largely disordered BeW electrode on ZrO2
functional: ML-r2SCAN
remark: a learned potential made the glass; this method failed a lab check
EWF: 3.89 eV